Estimates from a network trained on simulations for possibly hypothetical materials.

Ga0.75In0.25As/In0.875Ga0.125As0.3125P0.6875 heterojunction, coherently strained to (110)-oriented GaAs by ML-HSE06 with spin–orbit coupling (remark: this method failed a lab check) -> electron barrier from In0.25Ga0.75As into In0.875Ga0.125As0.3125P0.6875 0.0 eV
In0.25Ga0.75As/In0.5Al0.0625Ga0.4375As0.3125P0.6875 on GaAs(001) by ML-HSE06 with spin–orbit coupling (remark: this method failed a lab check) -> electron barrier from In0.25Ga0.75As into In0.5Al0.0625Ga0.4375As0.3125P0.6875 0.3 eV